Approximate values: calculated results with some random noise added.

Applied to S for Ge in the film (site 15, with 5 Ti and 1 Ge as neighbours) at a contact of amorphous Ti0.50(Si,Ge)0.50 on Si0.5Ge0.5, wide sample 7, approximate r2SCAN (VASP, relaxed) gives the E_seg relative to the bulk as -3.01 eV.
The value we adopt for the approximate HSE06+SOC E_seg relative to the bulk of sample 3 of the Si0.5Ge0.5/amorphous Ti0.50(Si,Ge)0.50 junction with Si replaced by As at site 1 of plane 1 (neighbour shell of 1 Ti, 1 Ge and 2 Si) is -1.36 eV.
Using approximate r2SCAN (Ansatz, on VASP's structure, spin orbit: False), we find that the E_seg relative to the bulk for the arsenic dopant replacing silicon at site 4 of atomic plane 2 (coordinated by 4 Si) at the interface between silicon and amorphous Pt0.50Si0.50, sample 2 is about -1.08 eV.
Within the approximate r2SCAN (VASP, relaxed) approximation, the E_seg relative to the bulk for the Sb_Si defect coordinated to 3 Ge and 1 Si at site 1 in plane 5 of Si0.5Ge0.5/a-Ti0.50(Si,Ge)0.50 junction sample 13 takes the value about -0.7 eV.
The short answer is that the approximate HSE06+SOC E_seg relative to the bulk for substitutional C on Si site 11 (9 Ti neighbors) in the amorphous Ti0.62Si0.38 contact film on Si (sample 4) is about 0.85 eV.
Modelling Al for Si in plane 2 (site 3, with 4 Si as neighbours) at a contact of amorphous Ti0.50Si0.50 on Si, wide sample 6 with approximate HSE06+SOC, one finds that the E_seg relative to the bulk is -1.26 eV.
The entry for Sn_i in the a-Ti0.50Si0.50 layer of a contact to Si (site 1, coordination 1 Ti + 8 Si, sample 1) records the approximate HSE06 (VASP, unrelaxed) E_seg relative to the bulk as about 2.64 eV.
The value we adopt for the approximate HSE06+SOC E_seg relative to the bulk of Se for Si in the film (site 8, with 5 Ti and 4 Si as neighbours) at a contact of amorphous Ti0.50Si0.50 on Si, wide sample 10 is about -1.38 eV.
Approximate r2SCAN (VASP, relaxed) puts the E_seg relative to the bulk for Se for Si in the film (site 11, with 7 Ti and 2 Si as neighbours) at a contact of amorphous Ti0.50Si0.50 on Si, sample 28 at about -1.07 eV.
According to approximate r2SCAN (VASP, relaxed, force limit: 0.01), the E_seg relative to the bulk for the antimony dopant replacing silicon at site 2 of atomic plane 3 (coordinated by 4 Si) at the interface between silicon and amorphous Ti0.62Si0.38, sample 2 equals about -0.47 eV.
For reference, the approximate r2SCAN (VASP, relaxed, force limit: 0.015) E_seg relative to the bulk for the P_Si impurity at film site 8 in wide sample 4 of the Si/a-Ti0.50Si0.50 interface (local coordination 4 Ti + 5 Si) is -0.68 eV.
For the antimony dopant replacing silicon at site 1 of atomic plane 5 (coordinated by 4 Si) at the interface between silicon and amorphous Ti0.50Si0.50, sample 14, approximate r2SCAN (VASP, relaxed, k points: 4, spin orbit: False) gives the E_seg relative to the bulk as -0.18 eV.
The E_seg relative to the bulk obtained with approximate r2SCAN (VASP, relaxed) for B for Si in the film (site 13, with 5 Ti and 4 Si as neighbours) at a contact of amorphous Ti0.33Si0.67 on Si, sample 4 is about -0.46 eV.
Modelling the phosphorus dopant replacing silicon at site 1 of atomic plane 1 (coordinated by 4 Si) at the interface between silicon and amorphous Ti0.33Si0.67, sample 3 with approximate HSE06+SOC, one finds that the E_seg relative to the bulk is -0.90 eV.
Using approximate r2SCAN (VASP, relaxed), we find that the E_seg relative to the bulk for Sb in place of Ge in the film of an a-Ti0.50(Si,Ge)0.50-on-Si0.5Ge0.5 contact (site 5 of wide sample 9, coordination 2 Ti + 2 Ge + 2 Si) is about -1.3 eV.
Based on approximate r2SCAN (VASP, unrelaxed, k points: 4, spin orbit: False), the E_seg relative to the bulk for Si0.5Ge0.5 contacted by amorphous Ti0.50(Si,Ge)0.50 (sample 10) with In in place of Ge at site 3 of plane 4 (neighboring atoms: 2 Ge, 2 Si) is estimated at -0.29 eV.
The E_seg relative to the bulk for the tin dopant replacing silicon at site 1 of atomic plane 4 (coordinated by 4 Si) at the interface between silicon and amorphous Hf0.50Si0.50, sample 2, according to approximate r2SCAN (Ansatz, on VASP's structure, spin orbit: False), is about 0.22 eV.
